Surrogate-model predictions

Q: What does ML-predicted HSE06 give for Ti migration by the vacancy mechanism in SiC in P63mc (4H, on Si's site, paired with a vacancy of Si, charge +2)?
A: The migration energy is 5.76 eV.

Task: estimate the ML-estimated HSE06 result for Pt in interstitial configuration [+2] in cubic BN.
Answer: energy barrier for diffusion (excluding formation) 2.25 eV

Q: What does estimated r2SCAN give for migration of interstitial N in YOF in R-3m (rhombohedral, charge +3)?
A: The migration enthalpy is 1.11 eV.

Task: estimate the ML-r2SCAN result for the +3 state of Ru atom at an interstitial site in ZnO (wurtzite).
Answer: diffusion barrier 1.31 eV